# Estimates from a network trained on simulations for known or invented materials (not first-principles results)

ML-DFT-r2SCAN run on Fe3Co2Ir3Rh12 in P4_2/mmc finished: formation energy from the elements = -0.04 eV per atom
ML-DFT-r2SCAN run on CdAu2F12 in P2_13 finished: formation energy from the elements = -1.35 eV per atom
ML-DFT-r2SCAN run on La14Zr3Sc28V3 in R-3m finished: formation energy from the elements = 0.09 eV per atom
ML-DFT-r2SCAN run on In3P7 in Cm finished: formation energy from the elements = -0.15 eV per atom